Estimates for ideal, clean interfaces

ML-estimated r²SCAN+rVV10 run on I4/mcm Ir3Si(001) on Pnma Sb2Se3(100) (remark: this method failed a lab check: work of separation) finished: work of separation = 2.3 J/m²
ML-estimated r²SCAN+rVV10 run on tetragonal dimolybdenum boride (001)/orthorhombic antimony trisulfide (100) (remark: this method failed a lab check: work of separation) finished: work of separation = 2.94 J/m²
ML-estimated r²SCAN+rVV10 run on orthorhombic Cu3Sn(001)/α-Li2O(111) (remark: this method failed a lab check: work of separation) finished: work of separation = 0.61 J/m²
ML-estimated r²SCAN+rVV10 run on rhombohedral Bi2Te2S(0001)/trigonal BaMg2Sb2(0001) finished: work of separation = 0.38 J/m²
ML-estimated r²SCAN+rVV10 run on defect chalcopyrite zinc aluminum telluride (100)/cubic indium arsenide (100) finished: work of separation = 0.9 J/m²
ML-estimated r²SCAN+rVV10 run on tetragonal Y2BiO2(001)/tetragonal Zr3Te(110) finished: work of separation = 3.25 J/m²
ML-estimated r²SCAN+rVV10 run on cubic cobalt aluminide (110)/hexagonal cadmium selenide (10-10) (remark: this method failed a lab check: work of separation) finished: work of separation = 1.2 J/m²
ML-estimated r²SCAN+rVV10 run on tetragonal V3B2(110)/rhombohedral aluminum fluoride (11-20) (remark: this method failed a lab check: work of separation) finished: work of separation = 1.25 J/m²
ML-estimated r²SCAN+rVV10 run on orthorhombic indium monosulfide (100)/hexagonal SrP(10-10) finished: work of separation = 1.16 J/m²
ML-estimated r²SCAN+rVV10 run on P63/mmc Hf(10-10) on C2/c BiVO4(010) (remark: this method failed a lab check: work of separation) finished: work of separation = 3.22 J/m²
ML-estimated r²SCAN+rVV10 run on P63/mmc AuSn(10-10) on P63/mmc Sr(10-11) finished: work of separation = 2.22 J/m²
ML-estimated r²SCAN+rVV10 run on P-3m1 Ni2In3(0001) on F-43m SiC(110) (remark: this method failed a lab check: work of separation) finished: work of separation = 1.9 J/m²
ML-estimated r²SCAN+rVV10 run on Cu3Au(111) coating on lead fluoride (110) (fluorite structure) (remark: this method failed a lab check: a work of adhesion's change between two substrates) finished: work of separation = 0.51 J/m²
ML-estimated r²SCAN+rVV10 run on monoclinic Pt3Si(10-1)/orthorhombic Hf3AlN(001) finished: work of separation = 4.35 J/m²
ML-estimated r²SCAN+rVV10 run on Cmce P(010) on Fm-3m MgSe(100) finished: work of separation = 0.31 J/m²
ML-estimated r²SCAN+rVV10 run on tetragonal lutetium orthovanadate (110)/cubic rubidium bromide (100) finished: work of separation = 0.32 J/m²
ML-estimated r²SCAN+rVV10 run on monoclinic zirconia(11-1)/orthorhombic Ge2ON2(110) finished: work of separation = 1.53 J/m²
ML-estimated r²SCAN+rVV10 run on calcium(001) coating on hafnium silicate (101) (zircon structure) (remark: this method failed a lab check: a work of adhesion's change between two substrates) finished: work of separation = 1.62 J/m²
ML-estimated r²SCAN+rVV10 run on F-43m BN(110) on P212121 ZnO2H2(001) finished: work of separation = 1.34 J/m²
ML-estimated r²SCAN+rVV10 run on cubic hafnium nitride (100)/cubic trimolybdenum silicide (110) finished: work of separation = 3.42 J/m²
ML-estimated r²SCAN+rVV10 run on cubic Co2MnGa(111)/tetragonal niobium arsenide (001) finished: work of separation = 4.88 J/m²
ML-estimated r²SCAN+rVV10 run on tetragonal tetrapalladium sulfide (110)/orthorhombic palladium monogermanide (101) finished: work of separation = 3.62 J/m²
ML-estimated r²SCAN+rVV10 run on titanium dioxide (101) (I4_1/amd)/rhombohedral RbDyO2(10-14) finished: work of separation = 1.07 J/m²
ML-estimated r²SCAN+rVV10 run on Pnma PdSi(101) on Fddd Ag2SO4(111) (remark: this method failed a lab check: work of separation) finished: work of separation = 1.25 J/m²